Rb2GeVF6 in C2 / ML-r²SCAN+U and HSE06 / frequency of the strongest IR mode: 406 1/cm
InTaTe2O8 in Pca21 / ML-r²SCAN / frequency of the strongest IR mode: 485 1/cm
CoP4O11 in P-1 / ML-r²SCAN and HSE06 / frequency of the strongest IR mode: 1051 1/cm
Na2Cd3P4O14 in P-1 / ML-r²SCAN / frequency of the strongest IR mode: 1081 1/cm